These calculated values have been blurred a little, so none is exact

At the approximate r2SCAN level, C on interstitial sites carrying total charge +4 in monoclinic ZrO2 shows a hopping barrier for long-range diffusion (along [0 0 1]) of 0.21 eV.
At the approximate r2SCAN level, Ag migration by the interstitial mechanism in SiC (F-43m) (3C, charge +1) shows a long-range migration barrier (in all three dimensions) of 0.72 eV.
According to approximate HSE06, Ge on Al's site next to Y on Al's site in α-Al2O3 has a binding energy at E_F = the valence band's top of -0.17 eV.
According to approximate r2SCAN, K migration by the interstitial mechanism in ZnO (P63mc) (wurtzite, charge +1) has a hopping barrier for long-range diffusion (within the (0 0 1) plane) of 0.53 eV.
At the approximate r2SCAN level, Al_int in charge state +1 in quartz-type GeO2 shows an activation energy for migration (in all three dimensions) of 2.68 eV.
At the approximate HSE06 level, Si at a site normally held by Al immediately neighbouring Si substituting for Al in rhombohedral LaAlO3 shows a binding energy (positive if they attract) (between neutral defects) of 0.24 eV.
According to approximate HSE06, Al on the Ga site paired with Be at a Ga site in wurtzite GaN has a fixed-charge binding energy (q = 0) of 0.03 eV.
According to approximate HSE06, Al on Si's site next to Si on N's site in beta-Si3N4 (P63/m) (remark: Al_Si–Si_N(+4) may not be converged) has a binding energy (positive if they attract) (Al_Si(0) + Si_N(+2) + 2 h⁺ → Al_Si–Si_N(+4)) of 3.26 eV.
According to approximate r2SCAN, Au interstitial carrying total charge +1 in bixbyite Y2O3 has a migration barrier (in all three dimensions) of 0.11 eV.
According to approximate HSE06, the nearest-neighbour configuration of the Ge_Ga substitutional defect and the Ga monovacancy in β-Ga2O3 has a 0/-2 thermodynamic level (from VBM) of 1.34 eV.
According to approximate HSE06, migration of interstitial hydrogen in SnO (P4/nmm) (tetragonal, charge +1) has a diffusion barrier (within the (0 0 1) plane) of 0.9 eV.
At the approximate HSE06 level, the 1NN complex of a single Zr atom replacing Si with one C atom in place of a host Si atom in α-quartz SiO2 shows a distance of the 0/-1 level below the conduction band of 1.59 eV.
According to approximate HSE06, C replacing a N atom paired with a missing Al atom in wurtzite AlN (remark: C_N–v_Al can rearrange into a lower defect; v_Al can rearrange into a lower defect) has a defect-pair binding energy for C_N(-1) + v_Al(-2) → C_N–v_Al(-3) of -0.06 eV.
According to approximate HSE06, a complex of N replacing an O atom and a vacancy on the O site in ferroelectric orthorhombic HfO2 (remark: a level of N_O–v_O may be missing) has a binding energy (positive if they attract) (between neutral defects) of 2.71 eV.
According to approximate HSE06, the F_O substitutional defect adjacent to one W atom in place of a host In atom in crystalline InGaZnO4, with Ga and Zn ordered in rows has a binding energy of the complex formed via F_O(+1) + W_In(+2) → F_O–W_In(+3) of -0.68 eV.
At the approximate HSE06 level, Al on Hf's site next to Si on Hf's site in HfZrO4 (Pc) (an ordered alloy) (remark: the host may rearrange around Al_Hf–Si_Hf(+2); the host may rearrange around Al_Hf(+1)) shows a binding energy (positive if they attract) (Al_Hf(+1) + Si_Hf(+1) → Al_Hf–Si_Hf(+2)) of 0.73 eV.
At the approximate HSE06 level, a single P atom replacing Ge paired with C substituting for Ge at nearest-neighbour distance in germanium shows a binding energy evaluated at the conduction band's bottom of -0.06 eV.
At the approximate HSE06 level, P on the Si site paired with substitutional Sb on the Si sublattice in diamond cubic Si (Fd-3m) shows a binding energy of the neutral pair of -0.18 eV.
At the approximate HSE06 level, the first-neighbour pair formed by a vacancy on the O sublattice and a single N atom replacing O in hexagonal La2O3 (remark: a level of N_O–v_O may be missing) shows a transition level above valence band (-2/-3) of 4.99 eV.
At the approximate r2SCAN level, the -1 state of Cl_i in hafnon, HfSiO4 (remark: In r2SCAN a form with the displaced host atom further from the guest, or the host further rearranged, lies up to 0.6 eV below the lowest compact form) shows a migration barrier (along [0 0 1]) of 0.38 eV.
According to approximate HSE06, a nearest-neighbor pair of substitutional nitrogen on the oxygen sublattice and an aluminum atom occupying a scandium site in cubic Sc2O3 (Ia-3) has a ε(0/-1) − E_V of 2.85 eV.
According to approximate HSE06, the Si_In-V_As complex in In0.5Ga0.5As, with In and Ga in alternate (001) planes (the real alloy is mostly random) has a reaction energy gain for Si_In(+1) + v_As(+1) → Si_In–v_As(+2) of -0.97 eV.
According to approximate HSE06, migration of interstitial Mo in GaAs (F-43m) (zinc-blende, charge +2, unpaired electrons: 2) (remark: If the spin changes on the way, to 4 unpaired electrons, the barrier in r2SCAN could be as low as 1.17 eV; If the spin changes on the way, to 4 unpaired electrons, the barrier in HSE06 could be as low as 1.20 eV) has a kinetic barrier to long-range diffusion (in all three dimensions) of 1.74 eV.
At the approximate HSE06 level, O on Se's site next to a vacancy of W in bulk 2H-WSe2 shows a complex binding energy, O_Se(0) + v_W(-2) → O_Se–v_W(-2) of 0.41 eV.